ML estimates for possibly hypothetical materials

- nickel palladium gallium fluoride NiPdGaF6 in No. 33: ML-r2SCAN+U electron effective mass m* 11 mₑ
- rubidium calcium cerium sulfide Rb2CaCe2S6 in No. 12, neutral sulfur vacancy defect (Vac(S)), sulfur-rich environment: ML-r2SCAN+rVV10 formation energy 3.1 eV
- Ti3SiC2 deposited on ZnO(0001): ML-r2SCAN with HSE06 band edges (remark: this method failed a lab check) n-type barrier height -0.6 eV
- RhAs deposited on diamond(001): ML-r2SCAN with HSE06 band edges (remark: this method failed a lab check) n-type barrier height 4.4 eV
- lead titanium oxide PbTiO3 in No. 148: ML-r2SCAN and r2SCAN+rVV10 clamped-ion dielectric permittivity ε(∞) 5.1
- In5Cu3Au2Br2Cl3 in No. 146: ML-r2SCAN+rVV10 formation energy per atom -0.5 eV/atom
- Rh(111) on MgSiN2(100) (β-NaFeO2 structure): ML-r2SCAN+rVV10 (remark: this method failed a lab check) W_sep 2.6 J/m^2
- BaCdSiS4 in No. 40: ML-HSE06 clamped-ion dielectric permittivity ε(∞) 4.4
- sodium cadmium fluoride Na2CdF4 in No. 55, (101) surface: ML-r2SCAN γ_surf 0.5 J/m^2
- lanthanum gold telluride La5AuTe4 in No. 2: ML-r2SCAN+rVV10 K_0 57 GPa
- Rb2PtPo2 in Immm, neutral Pt vacancy, Pt-rich: ML-r2SCAN+rVV10 formation energy 1.3 eV
- amorphous As42S15Sb29Se14: ML-r2SCAN with HSE06's shift (remark: a learned potential made the glass; this method failed a lab check) estimated optical band gap (Tauc) 0.8 eV
- Ag3Fe intermetallic in No. 139: ML-r2SCAN ρ(300 K) 7 uOhm cm
- RbPd2F6 in Fd-3m: ML-r2SCAN formation energy per atom -1.8 eV/atom
- tin vanadium bromide SnV2Br6 in No. 12: ML-r2SCAN+rVV10 m_h* 5 mₑ
- I-4 Ni3P(110) on Fm-3m ZrO2(110), fit 2: ML-r2SCAN+rVV10 with HSE06 band edges (remark: this method failed a lab check) n-type barrier height 1.7 eV
- scandium titanium zinc nitride ScTiZn4N5 in No. 227: ML-r2SCAN ion-clamped dielectric constant (r²SCAN) 8
- amorphous Al0.6Si0.3Ta0.1OxNy (N/(N+O) = 0.35): ML-r2SCAN+rVV10 (remark: a learned potential made the glass) density (d) 3.8 g/cm3
- Mo2N on ZnO(10-10): ML-r2SCAN with HSE06 band edges (remark: this method failed a lab check) n-type barrier height 0.0 eV
- potassium lanthanum cerium selenide K3La2CeSe6 in No. 12, (13-1) surface: ML-r2SCAN+rVV10 γ_surf 0.5 J/m^2
- dysprosium gallium oxide Dy3Ga5O12 in No. 230: ML-r2SCAN ion-clamped dielectric constant (r²SCAN) 3.8
- scandium cobalt nickel phosphide ScCoNiP2 in No. 119, (100) surface: ML-r2SCAN+rVV10 work function Φ 4.4 eV
- Sc2TiIn3 intermetallic in No. 65: ML-r2SCAN K_0 80 GPa
- CdZn4O5 in I-4m2, Te on O's site: ML-HSE06 (remark: further charges may be stable) (+/0) level relative to the valence band maximum 0.6 eV